Machine-learning estimates, not calculations

Compound & Space group & System & Theory & Remark & Result \\
\hline
bulk hexagonal BN & - & F_N-Mg_B complex & ML-estimated HSE06 & shallow levels aren't counted & thermodynamic 0/-1 level above the valence band 4.18 eV \\
beta-Si3N4 & P63/m & Ca-on-Si substitution and a single Hf atom replacing Si side by side & ML-HSE06 & shallow levels aren't counted & transition level for +1/0 relative to the VBM 0.28 eV \\
θ-Al2O3 & C2/m & P_Al substitution next to a missing oxygen atom & ML-estimated HSE06 & shallow levels aren't counted & transition level above valence band (0/-1) 5.45 eV \\
rutile SnO2 & - & complex of the Cr_i defect and the Ni_i defect at nearest-neighbour separation & ML-HSE06 & shallow levels aren't counted & thermodynamic +1/0 level above the valence band 2.63 eV \\
monoclinic ZrO2 & P21/c & As on O's site next to interstitial Mn & surrogate HSE06 & shallow levels aren't counted & transition level for +6/+4 relative to the VBM 1.59 eV \\
alpha-quartz SiO2 & - & iron in place of one silicon atom paired with a lithium interstitial & ML-estimated HSE06 & shallow levels aren't counted & 0/-2 charge-state transition energy above the VBM 7.36 eV \\
zinc-blende AlAs & F-43m & first-neighbour pair formed by substitutional Sc on the Al site and the Ta-on-Al substitution & surrogate HSE06 & shallow levels aren't counted & +1/0 level relative to the VBM 1.36 eV \\
tungstenite (WS2) & P63/mmc & interstitial Na atom directly beside the Zr_W substitutional defect & ML-predicted HSE06 & shallow levels aren't counted & E(0/-1) − E_VBM 0.1 eV \\